ML-r²SCAN predicts that AgSc(SO4)2 (R3m) has an electron mass (in the ab plane) of 2.4 m_e.
ML-r2SCAN+rVV10 gives PdSn(NH3)4O4 (I41/amd) an electron mass (in the ab plane) of 1.3 m_e.
ML-r²SCAN gives Na2LiRh3F12 (R-3m) an electron mass (in the ab plane) of 6 m_e.
ML-r²SCAN gives BaGeWO6 (P-6c2) an electron mass (in the ab plane) of 0.8 m_e.
ML-r2SCAN+rVV10 gives BaGeSe2 (I41/amd) an electron mass (in the ab plane) of 0.23 m_e.
ML-r²SCAN gives CaAlSnH (P3m1) an electron mass (in the ab plane) of 0.3 m_e.
ML-r²SCAN predicts that Cs2K2Zn3F10 (I-4m2) has an electron mass (in the ab plane) of 0.5 m_e.
ML-r²SCAN gives BaScS2F (P4/mmm) an electron mass (in the ab plane) of 0.3 m_e.
ML-r²SCAN gives CsAcV2O7 (P4/mmm) an electron mass (in the ab plane) of 1.4 m_e.
ML-r²SCAN predicts that NiGeO3 (R-3) has an electron mass (in the ab plane) of 0.3 m_e.
ML-r²SCAN predicts that Al2CTe (P41212) has an electron mass (in the ab plane) of 0.4 m_e.
ML-r²SCAN gives CaTiTeO6 (P-31c) an electron mass (in the ab plane) of 1.0 m_e.
ML-r²SCAN gives TlRu2O3F6 (P41212) an electron mass (in the ab plane) of 13 m_e.
ML-r2SCAN+rVV10 gives W2TeSe3 (P3m1) an electron mass (in the ab plane) of 0.5 m_e.
ML-r2SCAN+rVV10 predicts that Rb2YbMgSb2 (P-4m2) has an electron mass (in the ab plane) of 0.5 m_e.
ML-r2SCAN+rVV10 gives TlMgScCl6 (P-31c) an electron mass (in the ab plane) of 4 m_e.
ML-r2SCAN+rVV10 gives Li2ScInBr6 (R3) an electron mass (in the ab plane) of 4 m_e.
ML-r²SCAN gives lead fluoride (PbF2) (P41212) an electron mass (in the ab plane) of 1.1 m_e.
ML-r²SCAN predicts that barium hexafluorozirconate (BaZrF6) (R-3m) has an electron mass (in the ab plane) of 7 m_e.
ML-r2SCAN+U predicts that Ra2FeWO6 (I4/mmm) has an electron mass (in the ab plane) of 1.3 m_e.
ML-r²SCAN gives KAs3S4O4 (P-3) an electron mass (in the ab plane) of 0.9 m_e.
ML-r2SCAN+U gives Pb2NiO3 (P-3m1) an electron mass (in the ab plane) of 0.6 m_e.
ML-r2SCAN+rVV10 gives Ba2SrSb2 (P-3m1) an electron mass (in the ab plane) of 0.4 m_e.
ML-r²SCAN gives Na4Y3ScTe8 (R-3m) an electron mass (in the ab plane) of 0.5 m_e.
ML-r2SCAN+U predicts that MgCoRuO6 (P42nm) has an electron mass (in the ab plane) of 2.0 m_e.
ML-r2SCAN+rVV10 predicts that Fr2SbBr5 (I4mm) has an electron mass (in the ab plane) of 0.8 m_e.
ML-r²SCAN gives Na4HfPbF12 (P42/mnm) an electron mass (in the ab plane) of 1.3 m_e.
ML-r²SCAN gives AgScS2 (P63/mmc) an electron mass (in the ab plane) of 0.7 m_e.
ML-r²SCAN predicts that La3Zn2Sb3O14 (R-3m) has an electron mass (in the ab plane) of 0.4 m_e.
ML-r²SCAN gives Ga2CuSiAg3Se7 (I-42m) an electron mass (in the ab plane) of 0.11 m_e.
ML-r²SCAN gives SrCrTeO6 (P-31c) an electron mass (in the ab plane) of 20 m_e.
ML-r²SCAN gives Mg3Sb2Al12Se24 (I-4m2) an electron mass (in the ab plane) of 1.0 m_e.